Machine-learning estimates, not calculations

| formula | space group | system | theory | remark | result |
|---|---|---|---|---|---|
| monoclinic HfO2 | - | Be on Hf's site next to interstitial Li | ML-HSE06 | shallow levels aren't counted | (+2/+1) level measured from the valence band maximum 0.4 eV |
| silicon | - | nearest-neighbor pair of Se substituting for Si and substitutional Pd on the Si sublattice | ML-estimated HSE06 | - | binding energy with the Fermi level at the conduction band's bottom 1.24 eV |
| anatase TiO2 | - | complex of Ca in place of one Ti atom and Mo in place of one Ti atom | surrogate HSE06 | shallow levels aren't counted | 0/-1 charge-state transition energy above the VBM 3.14 eV |
| wurtzite AlN | P63mc | As atom occupying a N site paired with a Mn interstitial | surrogate HSE06 | - | binding energy (positive if they attract) (As_N(+1) + Mn_i(+3) → As_N–Mn_i(+4)) -0.19 eV |
| diamond (C) | - | complex of a substitutional S dopant and a vanadium interstitial | estimated HSE | - | pairing energy (isolated defects minus complex) for S_{C}× + vanadium_{i}′ ⇌ (S_{C}–vanadium_{i})′ 3.48 eV |
| NiSi2 | - | Ba_Ni–V_Ni complex, fluorite-type | ML-estimated r2SCAN | - | migration enthalpy 3.62 eV |
| θ-Al2O3 | C2/m | Be on Al's site next to Zn on Al's site | ML-estimated HSE06 | shallow levels aren't counted | 0/-1 level, VBM-referenced 1.13 eV |
| α-Ge | - | Si_Ge-C_i complex | ML-predicted HSE06 | - | neutral binding energy 0.52 eV |
| 4H-SiC | - | complex of Ge replacing a C atom and a Li atom at an interstitial site | ML-HSE06 | shallow levels aren't counted | +1/-1 thermodynamic level (from VBM) 3.09 eV |
| 2H-WSe2 | P63/mmc | Ca on W's site next to N on Se's site | ML-predicted HSE06 | shallow levels aren't counted | -2/-3 level, VBM-referenced 1.21 eV |
| GeO2 | P3121 | vanadium migration by the interstitial mechanism, α-quartz, charge +3 | ML-estimated HSE | - | migration barrier 0.59 eV |
| c-In2O3 | - | nearest-neighbor pair of an extra, interstitial fluorine atom and substitutional arsenic on the indium sublattice | ML-estimated HSE06 | - | binding energy associated with As_In(0) + F_i(-1) → As_In–F_i(-1) 0.44 eV |
| α-quartz SiO2 | - | 1NN complex of one C atom in an interstitial position with P at a site normally held by Si | ML-estimated HSE06 | shallow levels aren't counted | transition level for 0/-1 relative to the VBM 4.57 eV |
| β-Ga2O3 | - | Mn-on-Ga substitution immediately neighbouring the V_O defect | estimated HSE06 | shallow levels aren't counted | transition level above valence band (+1/-1) 3.24 eV |
| wurtzite ZnO | P63mc | C_O-Ni_Zn pair | estimated HSE06 | - | pair binding energy for a Fermi level at the valence band's top 0.69 eV |
| 2H-WS2 | P63/mmc | complex of a chlorine atom occupying a sulfur site and potassium substituting for tungsten | surrogate HSE06 | - | binding energy evaluated at the valence band's top 1.14 eV |